| compound | symmetry | functional | estimated band gap [eV] |
|---|---|---|---|
| monoclinic K2Rb2Fe8Te9S3 | No. 11 | ML-r2SCAN | 0.48 |
| orthorhombic Th5Mn2Rh4 | No. 55 | ML-r2SCAN | 0.00 |